Machine-learning estimates for known or invented materials (not simulated directly).

compound; space group; system; theory; remark; result
TiCo2/AlN (10-10) Schottky contact; -; -; ML-r2SCAN with HSE06 band edges; this method failed a lab check; Ec − EF at the interface 2.75 eV
triclinic TiHf7O16; P1; Si_Ti; ML-HSE06 hybrid DFT; further charges may be stable; E(0/1−) - E_VBM 4.23 eV
monoclinic InOH; P21/c; -; ML-HSE06 hybrid DFT; -; clamped-ion dielectric permittivity ε(∞) 4.66
P3121 BiPO4(10-10) on P21/c Ca3WO6(001), fit 4; -; -; ML-r2SCAN+rVV10 with HSE06 band edges; -; valence band offset of BiPO4 with respect to Ca3WO6 -0.33 eV
monoclinic GaAg2K2NaS4; P21/c; temperature: 300; ML-r2SCAN+rVV10; -; isotopically pure average lattice thermal conductivity at 300 K (r2SCAN, BTE) 0.44 W m-1 K-1
amorphous Ta56Si21Ti12Y11 oxide; -; -; ML-r2SCAN meta-GGA; a learned potential made the glass; formation energy per atom (ΔEf) -3.01 eV per atom
tetragonal SiSe2; I-42d; N_Se, growth conditions giving the lowest defect formation energy; ML-r2SCAN+rVV10 with HSE06 band edges; further charges may be stable; formation energy with the Fermi level at midgap 1.67 eV
orthorhombic Sn5SeS4; Ima2; -; ML-G0W0 with spin-orbit coupling; -; estimated Eg 0.70 eV
a-Si0.83B0.11Al0.06O0.766N0.766; -; -; ML-r2SCAN meta-GGA; a learned potential made the glass; static dielectric constant ε0 6.08
Co56Fe16B16P12 metallic glass (at.%); -; -; ML-r2SCAN meta-GGA; "a learned potential made the glass; the modulus is about 15% above a fully relaxed glass's"; Young modulus 175 GPa
amorphous Al45Hf40Y15 oxide; -; -; ML-r2SCAN+rVV10; a learned potential made the glass; Young modulus 144 GPa
monoclinic RbCsGeTeS2; C2/m; -; ML-HSE06 with spin-orbit coupling where it matters, over all directions; -; CBM effective mass 0.99 m_0